BaMg2PdO5 (Immm) / ML-r²SCAN / compression modulus 139 GPa
Mn₂V₃Zn₆Os (Fmmm) / ML-r²SCAN / compression modulus 122 GPa
YAuCu₄ (F4̄3m) / ML-r²SCAN / compression modulus 130 GPa
Li₅Fe₂AlO₈ (C2) / ML-r²SCAN / compression modulus 126 GPa